Estimates, from a fitted model

# ML-estimated refractive index; ML-estimated bulk modulus K [GPa]; ML-estimated indentation hardness [GPa]; ML-estimated band gap [eV]
Sr1.6Ba0.4SiO4 (P2_1/c) 1.8 90 5.4 6.47
BaLi2H4 2.0 30.7 2.70 3.95
Li2SiSe3 2.2 33.3 2.23 3.17
Rb3YCl6 1.5 15.6 0.52 6.67
LaBiMoO6 (P2_1/c) 2.2 82 3.73 3.05
FeH3 2.5 107 5.4 2.78
Tutton's salt Rb2FeH12S2O14 1.5 25.2 1.33 3.77
Tl2Ni3O6 (Pbam) 2.7 155 6.1 1.42
MgNiMo3S8 3.6 83 5.7 0.81
Ho6Ag3AsS13 2.7 73 3.29 2.04
Al2Cr2P2PbSe12 3.0 30.6 2.35 1.28
GdNa3Co2O6 2.1 118 5.9 1.86
Bi4O3Se2.8S0.2I0.011 3.9 62 1.29 0.97
Ca0.405Sr0.2688Cd0.0672Ba0.259F2 (Fm-3m) 1.5 66 1.86 9.13
Mg3Si6Ga2O18 1.6 151 11.1 7.86
CaHfSi2O7 (C2) 1.7 150 9.8 6.99
CaErO(BO3) 1.8 121 6.9 6.27
NaZn4SbO7 1.9 131 5.7 3.22
CaCd2P2O8 1.7 81 4.40 4.90
O2F8SCl6 1.6 9.1 0.75 3.58
Cd(NH3)2Br2 (Cmm2) 1.7 20.1 0.85 4.29
CsIF2 (R-3m) 1.6 15.4 0.84 3.12
SnO1.7Se0.3 2.2 124 7.4 2.47
Tl2CuCl4H4O2 1.8 19.3 1.18 2.58
Eu2AsBr 2.6 34.1 1.94 1.34
ordered K0.5Li0.5O 1.6 46.4 1.85 3.00
Zn0.7395Mg0.2465Te0.755P0.259 2.8 52 2.38 2.07
ScBr3 2.0 15.5 0.93 3.95
Rb3La3FeO7 1.9 72 4.00 2.36
Ba5Ni10TeF34 1.5 64 2.74 4.75
LaYS3 2.6 76 2.92 2.29
PrW2N5 3.3 164 10.5 1.34